{"compound": "V3Sn contact to ZnTe(001)", "method": "ML-r2SCAN", "interface energy [J m-2]": 1.04}
{"compound": "NbTe2 contact to AlN(0001)", "method": "ML-r2SCAN", "interface energy [J m-2]": 1.96}
{"compound": "Ca2N contact to AlP(001)", "method": "ML-r2SCAN", "interface energy [J m-2]": -0.30}
{"compound": "VPt contact to InAlP2(001)", "method": "ML-r2SCAN", "interface energy [J m-2]": 0.57}
{"compound": "RhGe contact to AlSb(001)", "method": "ML-r2SCAN", "interface energy [J m-2]": 0.38}
{"compound": "Rh3Se8 contact to Si(111)", "method": "ML-r2SCAN", "interface energy [J m-2]": 0.22}
{"compound": "Cu2Sb on GaN(0001)", "method": "ML-r2SCAN", "interface energy [J m-2]": 1.36}
{"compound": "VPd2 on CdSe(10-10)", "method": "ML-r2SCAN", "interface energy [J m-2]": 0.69}